1. Cu₂CrO₄ [I4₁/a]: ML-r²SCAN hole mass 3.4 m_e
2. Ru (101̄1)/1L-SnS: ML-r2SCAN+rVV10 unrelaxed work of separation 3.18 J/m²
3. Y₃InC [Pm3̄m]: ML-r2SCAN, quasi-harmonic to first order mean linear thermal expansion at 300 K by r2SCAN 7.9 10⁻⁶/K
4. Ni₄BaGe₆ [I4̄2m]: ML-r²SCAN estimated band gap 0.00 eV
5. CaSc2Hf3Pt4Sn3Bi2Te [P-4m2]: ML-r²SCAN estimated band gap 0.33 eV
6. AuIn₂ (111)/1L-PtS₂: ML-r2SCAN+rVV10 unrelaxed work of separation 0.61 J/m²
7. amorphous Al59Y27Si14 oxide: ML-r²SCAN (remark: a learned potential made the glass) estimated gap with tail states 4.36 eV
8. TiNb₃Sn₂B₂ [P3m1]: ML-r²SCAN formation energy -0.54 eV per atom
9. Dy₄Mg₂Ga₅Ni₂Rh [Immm]: ML-r²SCAN bulk modulus 88 GPa
10. amorphous Pt72K28 oxide: ML-r2SCAN with HSE06's shift (remark: a learned potential made the glass; this method failed a lab check) estimated Tauc gap 3.37 eV
11. GaP (111)B (F4̄3m) covered by MoSi₂ (001) (I4/mmm): ML-r2SCAN+rVV10 with HSE06 band edges (remark: this method failed a lab check) electron barrier 1.43 eV
12. F-43m GaSb(110) on Pnma SrGd2O4(001), fit 2: ML-r2SCAN+rVV10 with HSE06 band edges (remark: 4f levels left out) valence offset (film less substrate) 2.86 eV
13. TiAlN₂ (001) (P4/mmm) [rock salt (100)] on ScVO₄ (100) (I4₁/amd): ML-r2SCAN+rVV10 (remark: this method failed a lab check) work of separation 1.84 J/m²
14. amorphous B48Si47Y5 oxide: ML-r2SCAN with HSE06's shift (remark: a learned potential made the glass; this method failed a lab check) estimated Tauc gap 7.32 eV
15. Ag₂CdGeS₄ [Pna2₁]: ML-HSE electronic permittivity 5.63
16. LiWAsO₆ [P4₂nm], arsenic interstitial migration, ion charge: 2, path: the easiest: ML-HSE06 on a learned potential's paths migration barrier 1.18 eV
17. amorphous Y37Si37Ta26 oxynitride with 29% N: ML-r²SCAN (remark: a learned potential made the glass) estimated gap with tail states 3.00 eV
18. Sn₀.₇Zn₀.₂₄Ga₀.₀₆O₁.₇₃ glass: ML-r²SCAN (remark: a learned potential made the glass) static dielectric constant 14.5
19. B₀.₉Mg₀.₁O₁.₄₅–GaN interface: ML-r2SCAN with hybrid band edges (remark: a learned potential made the glass; this method failed a lab check) electron barrier 4.52 eV
20. AgCoO₂ (101̄0) (P6₃/mmc) on CuAlSe₂ (101) (I4̄2d): ML-r2SCAN+rVV10 (remark: this method failed a lab check) work of separation 0.92 J/m²
21. Rh(001) on MgAl2O4(001) (spinel structure): ML-r2SCAN+rVV10 with HSE06 band edges electron barrier 3.58 eV
22. YVO₃ [Pnma]: ML-r2SCAN+U+rVV10 formation energy -3.34 eV per atom
23. amorphous SiO₂/HfO₂ stack with an oxide layer whose cations are 75% gadolinium and 25% strontium: ML-r²SCAN (remark: a learned potential made the glass; this method failed a lab check; the HfO2 is largely crystalline) threshold shift -0.671 V
24. Ag8GaSn2 [Immm]: ML-r²SCAN estimated band gap 0.00 eV
25. diamond (001) covered by LaZn₅: ML-r2SCAN with HSE06 band edges (remark: this method failed a lab check) electron barrier 4.39 eV
26. CrZr₇O₁₆ [P1]: ML-r²SCAN bulk modulus 208 GPa
27. 6H-SiC (0001̄) covered by Pd₂Si: ML-r2SCAN with HSE06 band edges (remark: this method failed a lab check) electron barrier 1.05 eV
28. bilayer ReSe2Br2 (group 12): ML-r2SCAN+rVV10 (remark: this method failed a lab check) work of separation 0.246 J/m²
29. Pnma YCuS2(001) on Pnma SrY2O4(001): ML-r2SCAN+rVV10 with HSE06 band edges valence offset (film less substrate) 1.59 eV
30. R-3c Ni3C(01-12) on P3121 Te(10-10): ML-r2SCAN+rVV10 with HSE06 band edges (remark: this method failed a lab check) electron barrier 0.28 eV
31. lanthanum(III) selenate (100) surface [C2/c]: ML-r2SCAN+rVV10 surface energy 0.49 J/m²
32. Ga2S3 [I41/amd], Mg on Ga's site, in the growth that favours it most: ML-r2SCAN with HSE06 band edges (remark: further charges may be stable) formation energy with Fermi level in mid gap 0.36 eV